Machine-learning estimates, not calculations

Task: estimate the ML-HSE06 result for C on O's site next to Mg on Ge's site in quartz-type GeO2 (remark: shallow levels aren't counted).
Answer: +3/+2 level, VBM-referenced 1.77 eV

Q: What does ML-HSE06 give for Ba on the Mo sublattice and Ca at a site normally held by Mo on neighbouring sites in 2H-MoS2 in P63/mmc (remark: shallow levels aren't counted)?
A: The E(0/-1) − E_VBM is 0.65 eV.

Task: estimate the ML-r2SCAN result for Ba_Sn–V_Sn pair in charge state -6 in SnO2 in P42/mnm (rutile).
Answer: migration enthalpy 2.91 eV

Task: estimate the estimated HSE06 result for interstitial Fe beside substitutional W on the Hf sublattice in monoclinic HfO2 in P21/c.
Answer: binding energy (positive if they attract) (W_Hf(-1) + Fe_i(-1) → W_Hf–Fe_i(-2)) 0.93 eV

Q: What does estimated r2SCAN give for Al atom at an interstitial site in the +3 charge state in zinc-blende ZnTe?
A: The hopping barrier for long-range diffusion is 1.07 eV.

Task: estimate the surrogate HSE06 result for the first-neighbour pair formed by Cu at an interstitial site and one F atom in an interstitial position in silicon.
Answer: binding energy when E_F lies at mid-gap 0.4 eV

Task: estimate the ML-estimated HSE06 result for the V_Zn defect and Zr occupying one Zn site side by side in zinc-blende ZnS in F-43m.
Answer: complex binding energy, Zr_Zn(+2) + v_Zn(-2) → Zr_Zn–v_Zn(0) 1.91 eV

Q: What does surrogate HSE06 give for tantalum migration by the vacancy mechanism in AlAs in F-43m (zinc-blende, on Al's site, paired with a vacancy of Al, charge -1)?
A: The hopping barrier for long-range diffusion is 2.09 eV.

Q: What does surrogate HSE06 give for a nearest-neighbor pair of an extra, interstitial fluorine atom and a lutetium atom occupying an indium site in cubic In2O3?
A: The complex binding energy for total charge -1 is 0.43 eV.

Q: What does ML-HSE06 give for a single Mg atom replacing Y immediately neighbouring Si occupying one Y site in bixbyite Y2O3 (remark: shallow levels aren't counted)?
A: The CBM-referenced depth of ε(+1/0) is 4.53 eV.

Q: What does ML-estimated HSE06 give for S substituting for O beside a C atom occupying a Zr site in zircon, ZrSiO4?
A: The binding energy with pair and constituents neutral is 1.91 eV.

Q: What does estimated HSE06 give for substitutional W on the Ga sublattice paired with an extra, interstitial Ga atom in beta-Ga2O3 in C2/m?
A: The energy lowering upon pairing, W_Ga(0) + Ga_i(+1) + 2 e⁻ → W_Ga–Ga_i(-1) is 1.12 eV.

Task: estimate the ML-estimated HSE06 result for Al on C's site next to Hf on C's site in 3C-SiC.
Answer: binding energy when E_F lies at mid-gap 1.12 eV

Task: estimate the estimated HSE06 result for the Cu_Ti–V_Ti complex in charge state -6 in TiO2 (anatase).
Answer: migration barrier 2.06 eV

Task: estimate the ML-HSE06 result for substitutional As on the Zr site next to the C_i defect in monoclinic ZrO2.
Answer: binding energy (attraction positive) for As_Zr(+1) + C_i(+4) → As_Zr–C_i(+5) 0.19 eV

Task: estimate the estimated HSE06 result for N on Ge's site next to interstitial Cr in diamond-cubic Ge in Fd-3m.
Answer: pair binding energy for a Fermi level at the valence band's top 1.25 eV